HfIrCu (Cmcm) by ML-r²SCAN -> electrical resistivity at 300 K 22.9 μΩ-cm